# Estimates from a network trained on simulations for real and hypothetical materials (not first-principles results)

When a C atom occupying a Sn lattice site (C_{Sn}) in Nb2NiRuSn2 (#122) (optimal growth conditions for forming the defect) is calculated with ML-r2SCAN with HSE06 band edges (remark: further charges may be stable), the formation energy with Fermi level in mid gap is 5.53 eV. When Y4Ga3Ge (Pmm2) is calculated with ML-DFT (r2SCAN), the resistivity at 300 K is 54 μΩ cm. When Zn4Ta2O9 (P-3c1) is calculated with ML-hybrid DFT (HSE06) (remark: without LO-TO splitting), the top optical phonon is 811 cm⁻¹. We ran ML-DFT (r2SCAN) on CsCdAsP2 (#129) and found that its mean lattice thermal conductivity with one isotope of each element at 300 K by the Boltzmann equation in r2SCAN is 1.18 W/(m K). We ran ML-DFT (r2SCAN) on the N-terminated diamond(110)/HfPd3 interface and found that its interface energy is 5.07 J/m². When amorphous Hf0.9Ba0.1O1.9 on 4H-SiC is calculated with ML-r2SCAN with hybrid band edges (remark: a learned potential made the glass; this method failed a lab check), the electron barrier is 0.84 eV. We ran ML-r2SCAN+rVV10 on ML MoTe2/Pd(111) and found that its unrelaxed work of separation is 1.59 J/m². When a Zr atom occupying an Er lattice site (Zr_{Er}) in CsErS2 (#166) is calculated with ML-hybrid DFT (HSE06) (remark: further charges may be stable; 4f levels left out), the transition level above valence band (0/-1) is 3.16 eV. We ran ML-r2SCAN+rVV10 on glassy In2O3-GeO2-WO3 (29.9 mol% In2O3 and 22.1 mol% WO3, balance GeO2) (remark: a learned potential made the glass) and found that its formation energy is -1.86 eV/atom. We ran ML-hybrid DFT (HSE06) on a S atom occupying a F lattice site (S_{F}) in Cs2LiAl3F12 (#166) (remark: further charges may be stable) and found that its transition level above valence band (+1/0) is 3.64 eV. We ran ML-r2SCANh on BaSrIn2Se5 (#14) (remark: without LO-TO splitting) and found that its top optical phonon is 252 cm⁻¹. We ran ML-r2SCAN+rVV10 on hexagonal AlN(10-10) with a rhombohedral ZnSnF6(11-20) overlayer, coincidence cell 3 (remark: this method failed a lab check) and found that its work of separation is 2.32 J/m². We ran ML-r2SCAN+rVV10 on Rh(001) on Mo-ended Mo3Si(110) (A15 structure) (remark: this method failed a lab check) and found that its work of separation is 5.50 J/m². When glassy Se47Si28As18Te7 is calculated with ML-r2SCAN+D3 (remark: a learned potential made the glass), the formation energy is -0.22 eV/atom. When crystalline Nb3WC4 on amorphous HfO2 is calculated with ML-DFT (r2SCAN) (remark: a learned potential made the glass; this method failed a lab check), the effective work function is 4.14 eV. We ran ML-DFT (r2SCAN) on a film of CoOs on a-SiO2 (remark: a learned potential made the glass; this method failed a lab check) and found that its effective work function is 4.52 eV.